{"formula": "Sr4NbMo2O11", "sg": "Pc", "xc": "ML-r²SCAN", "estimated minimum direct band gap [eV]": 0.48}
{"formula": "Sr4Hf16Ir5Au15", "sg": "P4/n", "xc": "ML-r²SCAN", "real relative permittivity (n² − k²) at 633 nm": 0.1}
{"formula": "TiPdSi", "sg": "F-43m", "xc": "ML-r²SCAN", "Debye temperature (ΘD) [K]": 425}
{"formula": "CaPtTeO6", "sg": "P-31c", "case": "for T = 300 K", "xc": "ML-r²SCAN", "heat-capacity-weighted phonon–phonon linewidth in per cent of frequency": 0.77}
{"formula": "Cd2PI", "sg": "I-42d", "xc": "ML-r²SCAN", "net magnetic moment μ [μB per atom]": 0.000}
{"formula": "Y3BiO6", "sg": "R-3", "case": "at 300 K", "xc": "ML-r²SCAN", "κL along c [W/m·K]": 2.94}
{"formula": "SrCaSi", "sg": "P4/nmm", "xc": "ML-r²SCAN", "band gap pressure coefficient [meV/GPa]": -48}
{"formula": "potassium hexafluorophosphate", "sg": "Fm-3m", "xc": "ML-r²SCAN", "Debye sound velocity vD [km s⁻¹]": 1.92}
{"formula": "Pt2AuGa", "sg": "P4/mmm", "xc": "ML-r²SCAN", "single-crystal elastic constant C33 [GPa]": 249}
{"formula": "SrZn3Al2", "sg": "Pnma", "xc": "ML-r²SCAN", "single-crystal elastic constant C33 [GPa]": 109}
{"formula": "NaLi2Sb3O9", "sg": "R-3c", "xc": "ML-r2SCAN shifted to the HSE06 gap", "direct-transition absorption onset at α = 1 × 10⁴ cm⁻¹ [eV]": 4.18}
{"formula": "Sc3Ga4", "sg": "R-3", "xc": "ML-r²SCAN", "rms electron group velocity at EF [×10⁵ m/s]": 3.02}
{"formula": "Ag2OsO2F4", "sg": "C2/m", "xc": "ML-r2SCAN shifted to the HSE06 gap", "long-wavelength birefringence": 0.66}
{"formula": "RhPt2Ti", "sg": "P6_3/mmc", "xc": "ML-r²SCAN", "single-crystal elastic constant C11 [GPa]": 409}
{"formula": "Cs2As3", "sg": "Fmmm", "xc": "ML-r2SCAN+rVV10", "energy spacing of the two uppermost valence bands [eV]": 0.777}
{"formula": "Ag7Bi6OF36", "sg": "P6_3mc", "xc": "ML-r²SCAN", "spectral reflectance R(λ) at 633 nm [%]": 8.1}